# ML estimates for known or invented materials (not calculations)

ML-r²SCAN run on Pb2Gd22O35 (lead gadolinium oxide) (space group P2/m), at T = 300 K finished: κ_lat (c axis) = 1.86 W/(m K)
ML-r²SCAN run on CoAsO4 (space group C2/c), at 300 K finished: κ_lat (c axis) = 13.8 W/(m K)
ML-r²SCAN+rVV10 run on Ba2ZnAs2 (barium zinc arsenide) (space group Cmc2_1), at T = 300 K finished: κ_lat (c axis) = 1.06 W/(m K)
ML-r²SCAN run on KHoP4O12 (space group C2/c), at T = 300 K finished: κ_lat (c axis) = 1.21 W/(m K)